Estimates only: a machine-learned model predicted what each named method would give, and no value below is a calculation or measurement. Some random noise has been added.

Here the segregation energy (minimum dopant energy over interface sites minus its energy within the semiconductor) for one B atom in place of a host Ge atom at the buried interface of Li-covered Ge(110) (remark: an idealized interface) is given by estimated r2SCAN as about -0.73 eV.
In the estimated r2SCAN description of one Pd atom in an interstitial position located at the Si(001)/WC boundary (remark: an idealized interface), the segregation energy (minimum dopant energy over interface sites minus its energy within the semiconductor) is -1.7 eV.
The entry for substitutional Te at the Ge(110) face beneath a layer of Sc (remark: an idealized interface) records the estimated r2SCAN segregation energy (dopant energy at the best interface site minus that inside the semiconductor) as about -3.0 eV.
The best-site segregation energy (interface minus semiconductor interior) obtained with estimated r2SCAN for C occupying one Si site at the interface of Si(001) with an overlayer of Cr (remark: an idealized interface) is -0.7 eV.
The estimated r2SCAN prediction for the segregation energy (minimum dopant energy over interface sites minus its energy within the semiconductor) of one Se atom in place of a host Si atom where HfGe2 (C49) meets Si(001) (remark: an idealized interface) is about -2.3 eV.
Evaluating the segregation energy per dopant atom for Al on the Si sublattice at the interface between LaRh3 and Si(111) (remark: an idealized interface) with estimated r2SCAN gives -1.6 eV.
The table lists the estimated r2SCAN segregation energy (final minus initial energy as the dopant leaves the semiconductor interior for the best interface site) for the S_i defect located at the Si(001)/amorphous Ta0.7La0.3O2.2 boundary (remark: an idealized interface; a learned potential made the glass) as -1.6 eV.
